# Properties predicted by machine learning for materials that may not exist

With ML-DFT (PBEsol), we obtain for Sn4SbO (space group P2_1/c, no. 14) a shear elastic modulus of 16.5 GPa.

With ML-r2SCAN+rVV10, we obtain for Nb2GaSi (space group Amm2, no. 38) a shear elastic modulus of 103 GPa.

Calculations on K5AlSnGe2Sb2P2 (space group Pnma, no. 62) with ML-r2SCAN+rVV10 yield a shear elastic modulus of 12.0 GPa.

With ML-r2SCAN meta-GGA, we obtain for LuCuAs2 (space group P4/nmm, no. 129) a shear elastic modulus of 48.4 GPa.

With ML-r2SCAN meta-GGA, we obtain for La2Co5Ni3Pd10 (space group P-1, no. 2) a shear elastic modulus of 49 GPa.

With ML-r2SCAN meta-GGA, we obtain for Rb4RuO4 (space group I4/m, no. 87) a shear elastic modulus of 14.4 GPa.

With ML-DFT (PBEsol), we obtain for Lu7Si12 (space group P6_3/mcm, no. 193) a shear elastic modulus of 65 GPa.

With ML-DFT-LDA, we obtain for ZnMo4Pt (space group Pbcn, no. 60) a shear elastic modulus of 111 GPa.

With ML-r2SCAN meta-GGA, we obtain for Y2NBr2 (space group P-3m1, no. 164) a shear elastic modulus of 18.6 GPa.

Calculations on CdGeAsP (space group Cc, no. 9) with ML-r2SCAN+rVV10 yield a shear elastic modulus of 35.0 GPa.

Calculations on MgHf2TiN4 (space group Imma) with ML-r2SCAN meta-GGA yield a shear elastic modulus of 183 GPa.

With ML-r2SCAN meta-GGA, we obtain for Ti2PdZn5 (space group I4/mmm, no. 139) a shear elastic modulus of 57 GPa.

With ML-r2SCAN meta-GGA, we obtain for Ba2SbVO6 (space group R3) a shear elastic modulus of 57 GPa.

With ML-r2SCAN meta-GGA, we obtain for Sc6IrPt3Se9 (space group P4/mnc, no. 128) a shear elastic modulus of 37.6 GPa.

With ML-r2SCAN meta-GGA, we obtain for Zr13Ga2Sn3Mo2N13 (space group P-43m) a shear elastic modulus of 92 GPa.

Calculations on LaSc7Au8Ge8 (space group P3m1, no. 156) with ML-r2SCAN meta-GGA yield a shear elastic modulus of 46.0 GPa.